Q: What does ML-r2SCAN+rVV10 with HSE06 band edges give for Cu(100)/ML ZrSe₂ (remark: this method failed a lab check)?
A: The electron barrier is 0.25 eV.

Q: What does ML-r2SCAN+rVV10 with HSE06 band edges give for Ni(100)/ML PtS₂ (remark: this method failed a lab check)?
A: The electron barrier is 1.25 eV.

Task: estimate the ML-r2SCAN+rVV10 with HSE06 band edges result for monolayer WSi2N4 on Cu(111) (remark: this method failed a lab check).
Answer: electron barrier 1.23 eV

Q: What does ML-r2SCAN+rVV10 with HSE06 band edges give for monolayer HfSe2 on Sn(101) (remark: this method failed a lab check)?
A: The electron barrier is 0.23 eV.

Q: What does ML-r2SCAN+rVV10 with HSE06 band edges give for graphite/ML WSSe (S side down) (remark: this method failed a lab check)?
A: The electron barrier is 0.49 eV.

Task: estimate the ML-r2SCAN+rVV10 with HSE06 band edges result for Pt(110)/ML MoSi₂N₄ (remark: this method failed a lab check).
Answer: electron barrier 0.45 eV

Task: estimate the ML-r2SCAN+rVV10 with HSE06 band edges result for TaS₂/ML GaSe (remark: this method failed a lab check).
Answer: electron barrier 2.45 eV

Q: What does ML-r2SCAN+rVV10 with HSE06 band edges give for IrO₂(110)/ML HfS₂ (remark: this method failed a lab check)?
A: The electron barrier is 0.98 eV.

Task: estimate the ML-r2SCAN+rVV10 with HSE06 band edges result for NiAl(110)/ML WSSe (S side down) (remark: this method failed a lab check).
Answer: electron barrier 0.56 eV

Task: estimate the ML-r2SCAN+rVV10 with HSE06 band edges result for ZrSiS/ML HfSe₂ (remark: this method failed a lab check).
Answer: electron barrier 0.28 eV

Q: What does ML-r2SCAN+rVV10 with HSE06 band edges give for Nb₂CS₂/ML MoSSe (Se side down) (remark: this method failed a lab check)?
A: The electron barrier is 1.73 eV.

Task: estimate the ML-r2SCAN+rVV10 with HSE06 band edges result for monolayer PtTe2 on Ru(11-20) (remark: this method failed a lab check).
Answer: electron barrier 1.21 eV

Q: What does ML-r2SCAN+rVV10 with HSE06 band edges give for Sb(011̄2)/ML Sb₂Te₃ (remark: this method failed a lab check)?
A: The electron barrier is -0.15 eV.

Task: estimate the ML-r2SCAN+rVV10 with HSE06 band edges result for Ti₂CCl₂/ML InSe (remark: this method failed a lab check).
Answer: electron barrier 0.70 eV

Q: What does ML-r2SCAN+rVV10 with HSE06 band edges give for Al(110)/ML BiOCl (remark: this method failed a lab check)?
A: The electron barrier is -0.41 eV.

Task: estimate the ML-r2SCAN+rVV10 with HSE06 band edges result for AuAl₂(111)/ML antimonene (remark: this method failed a lab check).
Answer: electron barrier 0.73 eV

Q: What does ML-r2SCAN+rVV10 with HSE06 band edges give for TaC(100)/ML PdS₂ (remark: this method failed a lab check)?
A: The electron barrier is 0.62 eV.

Task: estimate the ML-r2SCAN+rVV10 with HSE06 band edges result for VTe₂/ML α-In₂Se₃ (octahedral In down) (remark: this method failed a lab check).
Answer: electron barrier -0.16 eV

Q: What does ML-r2SCAN+rVV10 with HSE06 band edges give for Au(100)/ML α-In₂Se₃ (tetrahedral In down) (remark: this method failed a lab check)?
A: The electron barrier is 0.42 eV.

Q: What does ML-r2SCAN+rVV10 with HSE06 band edges give for Au(111)/ML PbI₂ (remark: this method failed a lab check)?
A: The electron barrier is 0.28 eV.

Q: What does ML-r2SCAN+rVV10 with HSE06 band edges give for TiSe₂/ML HfSe₂ (remark: this method failed a lab check)?
A: The electron barrier is 0.66 eV.

Q: What does ML-r2SCAN+rVV10 with HSE06 band edges give for As(011̄2)/ML SnS (remark: this method failed a lab check)?
A: The electron barrier is 1.25 eV.

Q: What does ML-r2SCAN+rVV10 with HSE06 band edges give for IrO₂(110)/ML SnO (remark: this method failed a lab check)?
A: The electron barrier is 2.24 eV.

Q: What does ML-r2SCAN+rVV10 with HSE06 band edges give for V(110)/ML HfSe₂ (remark: this method failed a lab check)?
A: The electron barrier is 0.27 eV.